SiN2O7 (1 -1 0) in P-1, No. 2, from the bulk band edges by ML-HSE06 => ionization potential 9.7 eV
YBi3O6 (0 1 3) in P-1, No. 2, from the bulk band edges by ML-HSE06 => ionization potential 5.6 eV
B6H8ClCrN2 in C2/c, (100) surface, from the bulk band edges by ML-r2SCAN+rVV10 => ionization potential 5.0 eV
GeSb2Se4 in R-3m, (10-17) surface, from the bulk band edges by ML-HSE06 => ionization potential 4.7 eV
La(SeO4)Br (0 1 0) in P2_1/c, No. 14, from the bulk band edges by ML-r2SCAN => ionization potential 7.5 eV
Sc3TaNb2O12 (1 0 0) in I-4m2, No. 119, from the bulk band edges by ML-r2SCAN => ionization potential 6.9 eV
Nb2Mo2O11 in C2/m, (001) surface, from the bulk band edges by ML-r2SCAN+rVV10 => ionization potential 8.6 eV
Ca2LaTaO6 in P21, (100) surface, from the bulk band edges by ML-HSE06 => ionization potential 6.8 eV
Mg2CrMoO8 (0 0 1) in Pnna, No. 52, from the bulk band edges by ML-r2SCAN => ionization potential 8.2 eV
CsAs4F13 (1 0 2) in I-4, No. 82, from the bulk band edges by ML-r2SCAN => ionization potential 8.0 eV
BaRu2Al4S6 (0 0 1) in Pbca, No. 61, from the bulk band edges by ML-HSE06 => ionization potential 5.0 eV
Mg2CoWO6 (0 0 1) in P2_1/c, No. 14, from the bulk band edges by ML-HSE06 => ionization potential 5.9 eV
Ge3As2Se6 (0001) in R-3m, No. 166, from the bulk band edges by ML-r2SCAN+rVV10 => ionization potential 4.8 eV
C18H38N4O8 (1 1 0) in P-1, No. 2, from the bulk band edges by ML-HSE06 => ionization potential 6.6 eV
Sr3CrN3 in Cmcm, (001) surface, from the bulk band edges by ML-r2SCAN => ionization potential 2.9 eV
calcium orthostannate (0 1 0) in Pbam, No. 55, from the bulk band edges by ML-r2SCAN => ionization potential 5.4 eV
SrCo3O4 (1 0 0) in Pm-3n, No. 223, from the bulk band edges by ML-HSE06 => ionization potential 3.6 eV
ZnSiSbP (0 1 1) in I2_12_12_1, No. 24, from the bulk band edges by ML-HSE06 => ionization potential 4.7 eV
Sr2FeN2 (1 0 0) in Ibam, No. 72, from the bulk band edges by ML-HSE06 => ionization potential 2.4 eV
Sr2Zr7O16 (0001) in R-3, No. 148, from the bulk band edges by ML-r2SCAN => ionization potential 6.6 eV
Ba2La2O5 (1 1 0) in Ima2, No. 46, from the bulk band edges by ML-r2SCAN+U => ionization potential 3.2 eV
CaCoTeO6 in C2, (001) surface, from the bulk band edges by ML-r2SCAN => ionization potential 4.6 eV
HfZrO4 in I-4m2, (112) surface, from the bulk band edges by ML-HSE06 => ionization potential 8.0 eV
CaSbO2(NO3) in Pbcn, No. 60, (1 0 0) surface plane, from the bulk band edges by ML-HSE06 => ionization potential 7.5 eV
Sr6YAl4InO15 (1 0 0) in Pnma, No. 62, from the bulk band edges by ML-r2SCAN => ionization potential 5.8 eV
Sr2LaNbO6 (1 0 -1) in P2_1/c, No. 14, from the bulk band edges by ML-r2SCAN => ionization potential 5.6 eV
Sc6WO12 (11-20) in R-3, No. 148, from the bulk band edges by ML-HSE06 => ionization potential 5.8 eV
GdIn3S6 in P21/m, (001) surface, from the bulk band edges by ML-HSE06 => ionization potential 6.9 eV
SrSn(AsO4)2 (1 1 -2) in C2/m, No. 12, from the bulk band edges by ML-r2SCAN => ionization potential 8.1 eV
bismuth(III) sulfide (1 1 0) in I4_1/amd, No. 141, from the bulk band edges by ML-HSE06 => ionization potential 5.8 eV
ordered Cd0.5Mg0.5S (3 1 0) in I-42d, No. 122, from the bulk band edges by ML-r2SCAN+rVV10 => ionization potential 6.6 eV
Si5Te5Au4 (0 1 0) in Cm, No. 8, from the bulk band edges by ML-HSE06 => ionization potential 5.2 eV